Task: estimate the ML-r2SCAN+rVV10 result for NdBi2 (space group C2/m).
Answer: bulk modulus 55 GPa

Task: estimate the ML-r2SCAN+rVV10 result for the Ca (111)/LaOCl (001) interface (remark: this method failed a lab check).
Answer: work of separation 0.41 J/m²

Q: What does ML-DFT-PBEsol give for S₄Ga (space group No. 129)?
A: The resistivity at 300 K is 36.4 μΩ cm.

Task: estimate the ML-DFT-r2SCAN result for Sr₄AlGa₅Ir₄Pd₂ (space group No. 6).
Answer: estimated band gap 0.00 eV

Q: What does ML-DFT-r2SCAN give for Ba₃In₆W₄O₂₄ (space group No. 5)?
A: The hole mass is 7.8 m_e.

Q: What does ML-r2SCAN+rVV10 give for BaSr2CaS4 (space group P-3)?
A: The hole mass is 1.04 m_e.

Task: estimate the ML-DFT-r2SCAN result for a neutral O vacancy in CsK3Sb2O5 (space group Cm) (O-rich).
Answer: formation energy 3.49 eV

Task: estimate the ML-r2SCAN+rVV10 result for the Tl (0001)/quartz-type GeO₂ (0001) interface (remark: this method failed a lab check).
Answer: work of separation 0.35 J/m²